Estimates, from a fitted model

Columns: ML-estimated longitudinal acoustic velocity [km/s]; ML-estimated thermal conductivity [W/(m K)]; ML-estimated formation enthalpy [eV/atom]; ML-estimated volume modulus [GPa]; ML-estimated indentation hardness [GPa]
InTe$_2$Ag$_{0.25}$Cu$_{0.75}$: 3.4, 1.9, -0.32, 40.2, 1.7
Ba$_3$GdAlS$_6$ (barium gadolinium aluminum sulfide): 4.2, 0.8, -2.22, 51, 2.8
Be$_2$SiO$_{3.2}$S$_{0.8}$: 10, 13, -2.75, 153, 11
Pb$_{1.9}$Ge$_{0.1}$SnSbO$_{6.5}$: 4.5, 1.8, -1.59, 102, 4.7
MnTa$_{0.6}$Nb$_{3.4}$S$_8$ (manganese tantalum niobium sulfide): 5.1, 2.8, -1.24, 73, 5.7
Yb$_{0.94}$Fe$_{0.8}$Os$_{3.2}$Sb$_{12.07}$ (ytterbium iron osmium antimonide): 4.2, 1.6, -0.20, 105, 4.6
P21/c MgTaTe2: 3.6, 2.0, -0.59, 59, 2.1
NaMn$_6$Al$_5$Si$_7$ (sodium manganese aluminum silicide): 7.2, 5.7, -0.31, 119, 9
Cs2P2SN7: 3.6, 1.7, -0.31, 22.1, 2.3
Ge₂DyNi₂: 4.7, 21, -0.69, 122, 4.2
Be$_2$CO$_4$: 9, 10, -2.44, 96, 8
Sr$_2$CdSb$_2$ (strontium cadmium antimonide): 3.5, 1.0, -0.90, 37.4, 2.4
CaAg$_{2.73}$Ge$_{1.27}$ (calcium silver germanide): 3.9, 25, -0.30, 72, 2.9
Ag$_2$Ga$_{0.1}$Ge$_{0.9}$S$_3$: 3.8, 0.30, -0.32, 53, 1.8
MnBiTeO: 3.2, 2.1, -0.88, 46.0, 1.7
Fd-3m HoW2: 4.2, 20, 0.01, 173, 7.1